Surrogate-model predictions

a tetragonal MoO2(100)/orthorhombic MgSiN2(100) stack was studied in surrogate r2SCAN+rVV10 (remark: this method failed a lab check: work of separation), where its work of separation equals 2.19 J m-2.
a cubic TbNiSb(110)/rhombohedral CaCN2(01-12) stack was studied in surrogate r2SCAN+rVV10, where its work of separation equals 0.88 J m-2.
Pm-3m HoTl(111) on P42/mnm IrO2(110) was studied in surrogate r2SCAN+rVV10, where its work of separation equals 4.5 J m-2.
a cubic Ag(111)/tetragonal BaHI(001) stack was studied in surrogate r2SCAN+rVV10 (remark: this method failed a lab check: work of separation), where its work of separation equals 0.4 J m-2.
Within surrogate r2SCAN+rVV10, a tetragonal V3S(110)/tetragonal CdSiAs2(110) stack (remark: this method failed a lab check: work of separation) is found to have a work of separation of 1.8 J m-2.
Ni(001) in contact with C(001) (diamond type) was studied in surrogate r2SCAN+rVV10 (remark: this method failed its lab check), where its work of separation equals 3.68 J m-2.
Within surrogate r2SCAN+rVV10, Ibam V6Si5(011) on P63/mmc Ti2GaC(10-10) is found to have a work of separation of 2.58 J m-2.
a cubic TmMg(100)/orthorhombic AlInN2(010) [wurtzite (10-10)] stack was studied in surrogate r2SCAN+rVV10 (remark: this method failed a lab check: work of separation), where its work of separation equals 3.19 J m-2.
Within surrogate r2SCAN+rVV10, Pnma Pd3B(010) on Fm-3m NiSi2(111) is found to have a work of separation of 3.07 J m-2.
a cubic K3AuO(100)/orthorhombic LaBO3(101) stack was studied in surrogate r2SCAN+rVV10, where its work of separation equals 0.69 J m-2.
Within surrogate r2SCAN+rVV10, a cubic PtSn2(110)/trigonal Ti3O(0001) stack is found to have a work of separation of 3.1 J m-2.
a trigonal Ag2F(10-10)/cubic Al(111) stack was studied in surrogate r2SCAN+rVV10, where its work of separation equals 2.27 J m-2.
a rhombohedral Pt3Te4(0001)/monoclinic TiS3(001) stack was studied in surrogate r2SCAN+rVV10 (remark: this method failed a lab check: work of separation), where its work of separation equals 0.36 J m-2.
a monoclinic Sr2Ru3O10(100)/tetragonal Hf2Si(101) stack was studied in surrogate r2SCAN+rVV10, where its work of separation equals 3.43 J m-2.
Within surrogate r2SCAN+rVV10, a hexagonal SrAg5(11-21)/hexagonal Os(0001) stack is found to have a work of separation of 2.9 J m-2.
a cubic GaAs(111)B/cubic BeTe(111)B stack was studied in surrogate r2SCAN+rVV10, where its work of separation equals 0.97 J m-2.
Within surrogate r2SCAN+rVV10, an orthorhombic Nb5B6(010)/hexagonal HfB2(10-11) stack is found to have a work of separation of 4.12 J m-2.
a tetragonal Nb5Se4(110)/hexagonal Pt2Ge(10-10) stack was studied in surrogate r2SCAN+rVV10, where its work of separation equals 1.77 J m-2.
Within surrogate r2SCAN+rVV10, a cubic Mo3Ga(111)/hexagonal Ti2InN(0001) stack is found to have a work of separation of 4.43 J m-2.
a rhombohedral GeTe(11-20)/cubic BaF2(110) stack was studied in surrogate r2SCAN+rVV10, where its work of separation equals 0.28 J m-2.
Within surrogate r2SCAN+rVV10, a monoclinic LuNbO4(010)/rhombohedral Bi2Se3(0001) stack is found to have a work of separation of 0.26 J m-2.
Within surrogate r2SCAN+rVV10, a tetragonal RuO2(100)/orthorhombic K2Se3(100) stack (remark: this method failed a lab check: work of separation) is found to have a work of separation of 1.03 J m-2.
I4/mcm Cr5B3(101) on Pm-3m Ba3SnO(100) was studied in surrogate r2SCAN+rVV10, where its work of separation equals 2.32 J m-2.
a tetragonal MnIr(110)/hexagonal Ti2InN(0001) stack was studied in surrogate r2SCAN+rVV10, where its work of separation equals 5.18 J m-2.
a cubic FeSi(110)/cubic K2Se(110) stack was studied in surrogate r2SCAN+rVV10, where its work of separation equals 0.87 J m-2.
Within surrogate r2SCAN+rVV10, I-4 Ni3P(100) on P63/mmc SrCuAs(10-10) (remark: this method failed a lab check: work of separation) is found to have a work of separation of 2.06 J m-2.
a cubic V3Sn(100)/cubic TlCl(110) stack was studied in surrogate r2SCAN+rVV10 (remark: this method failed a lab check: work of separation), where its work of separation equals 1.15 J m-2.
a tetragonal FePt(001)/cubic V3Sb(110) stack was studied in surrogate r2SCAN+rVV10, where its work of separation equals 6.24 J m-2.
Within surrogate r2SCAN+rVV10, a cubic Al(100)/cubic Co2MnGa(100) stack is found to have a work of separation of 4.95 J m-2.
Within surrogate r2SCAN+rVV10, a cubic Al(100)/monoclinic CuAl(001) stack is found to have a work of separation of 3.1 J m-2.
Within surrogate r2SCAN+rVV10, a cubic NbN(100)/monoclinic Sr2Ru3O10(10-1) stack is found to have a work of separation of 3.38 J m-2.
Within surrogate r2SCAN+rVV10, a rhombohedral LaCuO3(10-14)/tetragonal Zr3Ge(100) stack is found to have a work of separation of 5.67 J m-2.